Properties predicted by machine learning (not calculations)

CrSbBr6 [C2, No. 5] was studied in ML-r2SCAN+U+rVV10, where its bulk modulus B0 equals 16.3 GPa. Within ML-r2SCAN meta-GGA, Ag3OF [Pm-3m, No. 221] is found to have a bulk modulus B0 of 93 GPa. Within ML-r2SCAN meta-GGA, YAgF4 [I41/amd, No. 141] is found to have a bulk modulus B0 of 93 GPa. Within ML-r2SCAN meta-GGA, Ti4Cr2Ga3C3 [C2/c] is found to have a bulk modulus B0 of 150 GPa. InZr2FePt4 [Cm, No. 8] was studied in ML-r2SCAN meta-GGA, where its bulk modulus B0 equals 177 GPa. BaCoAm2S5 [I4/mcm, No. 140] was studied in ML-r2SCAN+rVV10, where its bulk modulus B0 equals 63 GPa. Ca4RuSn [Pmm2, No. 25] was studied in ML-r2SCAN meta-GGA, where its bulk modulus B0 equals 33.9 GPa. Sn2SiS6 [Cmmm, No. 65] was studied in ML-r2SCAN meta-GGA, where its bulk modulus B0 equals 33.0 GPa.